# Surrogate-model predictions

When the (0001) Ti₆Mn₃Au₄C₆ surface (R3m, rhombohedral) is calculated with ML-RPBE, the DFT-RPBE adsorption energy E_ads of H is 0.33 eV. When the (001) surface of Nb3V3Ge5 (C2/m) is calculated with ML-r²SCAN, the energy of adsorption of NH₂ (r²SCAN meta-GGA) is -1.10 eV. We ran ML-RPBE on the (001) ZnGe₂ surface (I4/mmm, tetragonal) and found that its DFT-RPBE adsorption energy E_ads of O is 0.62 eV. When the (010) surface of Sc4MgN5 (Immm) is calculated with ML-RPBE, the DFT-RPBE adsorption energy E_ads of H is -1.50 eV. We ran ML-r²SCAN on the (0001) surface of Th5Te2S2 (R-3m) and found that its energy of adsorption of NH₃ (r²SCAN meta-GGA) is -1.07 eV. We ran ML-RPBE on the (100) surface of Ba3Pt2Sn4 (C2/m) and found that its RPBE adsorption energy of HCOO is -2.57 eV. When the (210) Cr₃C surface (Pnma, orthorhombic) is calculated with ML-r²SCAN, the meta-GGA (r2SCAN) adsorption energy for *F is -1.85 eV. We ran an ML model of the study of adsorption in HSE06 (starting from r2SCAN's structures) on the (100) surface of ZrCr2 (Cmmm) and found that its ΔE_F* (HSE06) is -2.47 eV. When the (110) IrAl surface (Pm3̄m, cubic) is calculated with ML-RPBE, the DFT-RPBE adsorption energy E_ads of O is 0.10 eV. We ran ML-r²SCAN on the (100) Y₂ZnSi₃ surface (Pm, monoclinic) and found that its meta-GGA (r2SCAN) adsorption energy for *F is -2.27 eV. We ran an ML model of the study of adsorption in HSE06+D4 (starting from r2SCAN's structures) on the (110) GeSiSe₃ surface (C2/m, monoclinic) and found that its E_ads(H) from HSE06+D4 is 0.67 eV. We ran an ML model of the study of adsorption in HSE06 (starting from r2SCAN's structures) on the (041) Fe₂CoPt₅ surface (Pbam, orthorhombic) and found that its ΔE_H* (HSE06) is -0.62 eV. We ran an ML model of the study of adsorption in HSE06+D4 (starting from r2SCAN's structures) on the (310) Ta₃Al₂Cu surface (P4₁32, cubic) and found that its E_ads(H) from HSE06+D4 is -1.31 eV. When the (102) surface of CrIrPt2 (P4/mmm) is calculated with ML-RPBE, the RPBE adsorption energy of OH is -0.08 eV. When the (010) surface of Ag2SbS3 (Pnma) is calculated with an ML model of the study of adsorption in HSE06+D4 (starting from r2SCAN+rVV10's structures), the E_ads(H) from HSE06+D4 is -0.58 eV. We ran an ML model of the study of adsorption in HSE06 (starting from r2SCAN's structures) on the (101̄1) Hf₅C₂ surface (P6₃/mmc, hexagonal) and found that its ΔE_H* (HSE06) is -1.48 eV. When the (0001) surface of Hf16TlC3N8 (P-62m) is calculated with ML-RPBE, the DFT-RPBE adsorption energy E_ads of H is -1.20 eV. We ran ML-r²SCAN on the (011̄1) CoNi₃Cu₂ surface (P3̄m1, trigonal) and found that its meta-GGA (r2SCAN) adsorption energy for *H is -0.60 eV. We ran an ML model of the study of adsorption in HSE06 (starting from r2SCAN's structures) on the (110) Li₂MnTiO₄ surface (P4₁22, tetragonal) and found that its E_ads of CO (HSE06) is -0.27 eV. We ran ML-RPBE on the (0001) Co₂Cr₅ surface (P6₃/mmc, hexagonal) and found that its DFT-RPBE adsorption energy E_ads of N is -1.35 eV. We ran an ML model of the study of adsorption in HSE06 (starting from r2SCAN+rVV10's structures) on the (0001) Re₇RuB₁₆ surface (P6̄m2, hexagonal) and found that its ΔE_S* (HSE06) is -2.38 eV. When the (112) NiSc₂RuTe₂ surface (I4̄2d, tetragonal) is calculated with ML-BEEF-vdW, on RPBE's structures, the adsorption energy ΔE_H calculated with the BEEF-vdW functional is -0.80 eV. When the (001) MgB₂O₄ surface (P1̄, triclinic) is calculated with an ML model of the study of adsorption in HSE06 (starting from r2SCAN's structures), the ΔE_F* (HSE06) is 1.84 eV. When the (20-1) surface of Sb3TcRh8 (C2/m) is calculated with ML-RPBE, the DFT-RPBE adsorption energy E_ads of O is 0.56 eV.